Estimates, from a fitted model

For each compound: ML-estimated band gap [eV]; ML-estimated energy of formation [eV/atom]; ML-estimated linear thermal expansivity [10⁻⁶/K]; ML-estimated melting point [K]; ML-estimated shear modulus [gigapascals]
CuEr2Se4 [Pnma], 1.25, -1.57, 10, 1600, 24.6
Li0.5Zn1.1Ga0.5Ge0.9N3, 2.93, -0.43, 6.3, 1600, 84
Cu1.53Ag0.47ZnSnS4, 1.49, -0.57, 9, 1200, 27.0
Pr0.02Lu0.98PO4, 8.62, -3.39, 6.2, 2000, 71
Si0.15Ge0.85, 0.86, -0.03, 6.0, 1000, 54
Ir0.58Ni0.072Rh0.288Se2, 0.56, -0.42, 10, 1300, 41.3
CsDy2Ag3O5, 2.92, -2.07, 9, 1600, 29.6
Cu2ZnGeS0.9Se3.1, 1.59, -0.47, 10, 1200, 28.4
Al4GeSb2S, 1.38, -0.36, 5.8, 1200, 32.5
Hf0.98Cr0.02O2 [P-3m1], 5.40, -3.87, 6.2, 2900, 107
NaDyNiMoO6, 2.12, -2.41, 12, 1600, 60
MgSi0.95Ti0.05O3, 5.28, -3.18, 7.2, 1700, 94
SrLi2CdSb2, 0.85, -0.75, 18, 1200, 27.0
Ag3NbS3.78Se0.22 [P-43m], 2.37, -0.53, 14, 1100, 12.2
Zn(ClO3)2, 6.94, -0.42, 35, 470, 13.0
InGaTeS2, 2.23, -0.72, 8, 1200, 16.6
RbLu7S11, 2.21, -2.23, 9, 2000, 29.5
Cs2NbCuS4, 2.73, -1.23, 25, 1200, 9.6
BaNaNdLu6S12, 2.28, -2.24, 11, 1900, 31.7
RbAlI4, 4.27, -1.17, 35, 600, 4.50
Fe2SiTe4, 0.45, -0.21, 16, 1000, 15.8
MgNaB3O6 [C2/c], 6.25, -2.73, 15, 1200, 39.3
BaLi6GeS6, 3.39, -1.46, 19, 1300, 24.7
Ba5Sr10Si3Ag6Te24, 1.44, -1.25, 16, 1300, 17.4
Ba3MoBr2O5, 3.62, -2.73, 18, 1500, 18.2
YbMoBrO4, 2.97, -2.54, 10, 1500, 28.0
Rb2Si2Hg3S8, 2.85, -0.81, 20, 920, 12.6
V1.9P0.1Pb4Se6O21, 3.22, -1.33, 18, 910, 21.0
Hg5I6NCl, 2.13, -0.29, 28, 570, 7.9
Cu0.83Zn0.17O, 1.60, -0.91, 8, 1400, 34.4
Al4SnC4, 1.92, -0.09, 7.6, 1700, 93
BeGeP2, 1.83, -0.36, 5.1, 1600, 67